Surrogate-model predictions

Calculations on tetragonal Ta4N5(001) covered by δ-NbN(100) with estimated r²SCAN+rVV10 yield an interface separation energy of 4.04 J m⁻².
Calculations on orthorhombic perovskite-structured LaInO3(001) covered by Rh(111) with estimated r²SCAN+rVV10 (remark: this method failed a lab check: a work of adhesion's change between two substrates) yield a work of interfacial separation per unit area of 1.94 J m⁻².